| formula | symmetry | case | theory | remark | result |
|---|---|---|---|---|---|
| antimony(0001) coating on β-gallia-type alumina(100) | - | - | ML-r2SCAN+rVV10 with HSE06 band edges | - | Ec − EF at the interface 3.10 eV |
| K7Rb8NaPd8F48 | P4_2nm | - | ML-DFT-r2SCAN | - | CBM effective mass 7.3 m_e |
| Ba3MgZn7(130) surface | Cmcm | - | ML-DFT-r2SCAN | - | CH3 adsorption energy (r2SCAN) 0.33 eV |
| RbYPb2SF6 | R3m | - | ML-DFT-r2SCAN | without LO-TO splitting | ω_max(Γ) 453 cm^-1 |
| interface of BaTi0.5Ge0.5O3 with Ba0.5Pb0.5TiO3, (001) orientation, at the in-plane lattice constant of NdScO3 | - | - | an ML model of a dielectric-dependent hybrid + SOC | this method failed a lab check | CBO (Ba0.5Pb0.5TiO3 relative to BaTi0.5Ge0.5O3) -0.88 eV |
| amorphous Co46Fe17P24Zr13 | - | - | ML-DFT-r2SCAN | a learned potential made the glass | formation energy -0.38 eV/atom |
| LiSrVO4 (lithium strontium vanadate) | I-4 | - | ML-DFT-r2SCAN | - | bulk modulus K 63 GPa |
| zinc(0001) coating on lanthanum indate (100) | - | - | ML-r2SCAN+rVV10 with HSE06 band edges | - | Ec − EF at the interface 1.27 eV |
| RhGe13Si17P | P-4m2 | - | ML-DFT-r2SCAN | - | ωp 1.02 eV |
| SiAu11P2 | P-6m2 | (21-30) surface | ML-DFT-r2SCAN | - | specific surface energy 0.65 J/m^2 |
| W(110) on V2C(110) (ζ-Fe2N structure) | - | - | ML-r2SCAN+rVV10 | this method failed a lab check | W_sep 4.92 J/m^2 |
| CoFeTe2 | P21 | - | ML-r2SCAN+rVV10 | without LO-TO splitting | ω_max(Γ) 244 cm^-1 |